# Predictions of a model fitted to DFT for possibly hypothetical materials

LaAlO3(11−20) covered by CuPd(110) by ML-r²SCAN+rVV10 with HSE06 band edges => n-type SBH 2.0 eV
NaTaO3(010) covered by Ni(111) by ML-r²SCAN+rVV10 with HSE06 band edges => n-type SBH 0.5 eV
LaGaO3(100) covered by Ru(0001) by ML-r²SCAN+rVV10 with HSE06 band edges => n-type SBH 2.1 eV
AlF3(01−12) covered by Sb(0001) by ML-r²SCAN+rVV10 with HSE06 band edges => n-type SBH 1.8 eV
LiTaO3(10−10) covered by AgMg(110) by ML-r²SCAN+rVV10 with HSE06 band edges => n-type SBH 0.7 eV
ZrSiO4(101) covered by Pt(001) by ML-r²SCAN+rVV10 with HSE06 band edges => n-type SBH 3.6 eV
LiGaO2(010) covered by Cr(110) by ML-r²SCAN+rVV10 with HSE06 band edges => n-type SBH 1.0 eV
CaTiO3(001) covered by Cu(001) by ML-r²SCAN+rVV10 with HSE06 band edges => n-type SBH 0.2 eV
NaTaO3(001) covered by NiAl(110) by ML-r²SCAN+rVV10 with HSE06 band edges => n-type SBH 0.1 eV
Na2O(111) covered by Cu(111) by ML-r²SCAN+rVV10 with HSE06 band edges => n-type SBH 2.6 eV
Sr-ended SrHfO3(101) covered by V(110) by ML-r²SCAN+rVV10 with HSE06 band edges => n-type SBH 1.3 eV
YOF(0001) covered by Ru(0001) by ML-r²SCAN+rVV10 with HSE06 band edges => n-type SBH 3.1 eV